# Neural-network predictions for real and hypothetical materials (not calculations)

Mg3Ag3Al (P63/m) | ML-DFT-r2SCAN | cohesive energy with spin-orbit coupling: 2.67 eV/atom
trigonal NaHf4Ta4Cu3Te20 (P-3m1) | ML-r²SCAN+rVV10 | cohesive energy with spin-orbit coupling: 4.23 eV/atom
YHfSb (Pnma) | ML-DFT-r2SCAN | cohesive energy with spin-orbit coupling: 5.02 eV/atom
Pt2Pd5 (C2/c) | ML-DFT-r2SCAN | cohesive energy with spin-orbit coupling: 4.40 eV/atom
rhombohedral Sc-Cu-Ga-Al compound Sc4CuGaAl2 (R-3m) | ML-DFT-r2SCAN | cohesive energy with spin-orbit coupling: 4.20 eV/atom
tetragonal Ni9B2Bi (P4/mmm) | ML-DFT-r2SCAN | cohesive energy with spin-orbit coupling: 4.64 eV/atom
monoclinic magnesium lanthanum phosphide (MgLa3P4) (P2/c) | ML-DFT-r2SCAN | cohesive energy with spin-orbit coupling: 4.82 eV/atom
rhombohedral barium zinc iridium sulfide (Ba3ZnIrS6) (R-3c) | ML-DFT-r2SCAN | cohesive energy with spin-orbit coupling: 4.46 eV/atom
orthorhombic ZrVTc14Mo2Ir4 (Cmmm) | ML-DFT-r2SCAN | cohesive energy with spin-orbit coupling: 6.27 eV/atom
rhombohedral nickel titanium antimonide (Ni3Ti3Sb8) (R-3m) | ML-DFT-r2SCAN | cohesive energy with spin-orbit coupling: 3.72 eV/atom
tetragonal calcium mercury chloride (CaHg4Cl10) (I4/m) | ML-DFT-r2SCAN | cohesive energy with spin-orbit coupling: 2.28 eV/atom
monoclinic scandium palladium antimonide (Sc2Pd3Sb) (C2/m) | ML-DFT-r2SCAN | cohesive energy with spin-orbit coupling: 4.69 eV/atom
tetragonal CsKAgNbS4 (I-4) | ML-r²SCAN+rVV10 | cohesive energy with spin-orbit coupling: 4.13 eV/atom
orthorhombic ordered Cs0.5K0.5Ag2Sb (Pmm2) | ML-r²SCAN+rVV10 | cohesive energy with spin-orbit coupling: 2.70 eV/atom
Y4RuCa3 (P4/mmm) | ML-DFT-r2SCAN | cohesive energy with spin-orbit coupling: 3.66 eV/atom
tetragonal Sr-Pt-In compound SrPtIn5 (P4/mmm) | ML-DFT-r2SCAN | cohesive energy with spin-orbit coupling: 3.05 eV/atom